Surrogate-model predictions for materials that may not exist (not first-principles results)

When W3Mo2Se4S6 (C2/m) is calculated with ML-HSE06, the ion-clamped dielectric constant is 11.0.
When Ru2V9YC3 (P63mc) is calculated with ML-r²SCAN, the bulk modulus is 220 GPa.